formula	theory	remark	interfacial work of separation [J m⁻²]
Bi(0001)/YTaO4(010) (M′-fergusonite type) stack	ML-r²SCAN+rVV10	this method failed a lab check	0.31
Na(110)/NiSi2(111) (fluorite type) stack	ML-r²SCAN+rVV10	this method failed a lab check	1.41
Au(111)/Li2SiO3(100) (lithium metasilicate type) stack	ML-r²SCAN+rVV10	this method failed a lab check	0.47
CuZn(110)/Ta2C(0001) (anti-CdI2 type) stack	ML-r²SCAN+rVV10	this method failed a lab check	4.19
W(110)/ZnF2(110) (rutile type) stack	ML-r²SCAN+rVV10	this method failed a lab check	1.07
Bi(0001)/B-terminated MgB2(0001) (aluminium diboride type) stack	ML-r²SCAN+rVV10	this method failed a lab check	1.32
Bi(0001)/KTaO3(110) (cubic perovskite type) stack	ML-r²SCAN+rVV10	this method failed a lab check	0.30
Sb(0001)/TiSi-terminated Ti5Si3(10−11) (Mn5Si3 type) stack	ML-r²SCAN+rVV10	this method failed a lab check	1.64
Au(001)/BaWO4(001) (scheelite type) stack	ML-r²SCAN+rVV10	this method failed a lab check	0.50
Nb(110)/WO3(−101) (monoclinic tungsten trioxide type) stack	ML-r²SCAN+rVV10	this method failed a lab check	2.41
Pt(001)/MgSiN2(100) (β-NaFeO2 type) stack	ML-r²SCAN+rVV10	this method failed a lab check	2.72
Pb(111) on Mg2SiO4(100) (olivine structure)	ML-r²SCAN+rVV10	this method failed a lab check	0.55
Nb(110) on N-ended MoN(11−20) (δ-MoN structure)	ML-r²SCAN+rVV10	this method failed a lab check	4.17
Au(001)/BaWO4(101) (scheelite type) stack	ML-r²SCAN+rVV10	this method failed a lab check	0.48
V(110)/BaF2(111) (fluorite type) stack	ML-r²SCAN+rVV10	this method failed a lab check	0.77
Ru(0001)/YVO4(110) (zircon type) stack	ML-r²SCAN+rVV10	this method failed a lab check	1.21
Os(0001) on TaN-ended TaN(0001) (ε-TaN structure)	ML-r²SCAN+rVV10	this method failed a lab check	2.98
Os(0001)/Al-terminated Ta2AlC(0001) (211 MAX type) stack	ML-r²SCAN+rVV10	this method failed a lab check	4.91
V(110)/MoN(0001) (δ-MoN type) stack	ML-r²SCAN+rVV10	this method failed a lab check	5.82
Rh(001)/V2O5(001) (shcherbinaite type) stack	ML-r²SCAN+rVV10	this method failed a lab check	1.18
Cu(001)/Al-terminated AlB2(0001) (aluminium diboride type) stack	ML-r²SCAN+rVV10	this method failed a lab check	3.20
Nb(110) on VN(001) (rock salt structure)	ML-r²SCAN+rVV10	this method failed a lab check	3.03
Ag(001) on MgCO3(10−14) (calcite structure)	ML-r²SCAN+rVV10	this method failed a lab check	0.45
Fe(110)/YVO4(110) (zircon type) stack	ML-r²SCAN+rVV10	this method failed a lab check	1.43